Crystal, Symmetry, Functional, Band gap Eg neglecting spin-orbit coupling (r2SCAN) [eV]
monoclinic LiScF4, C2/c, ML-r2SCAN meta-GGA, 7.05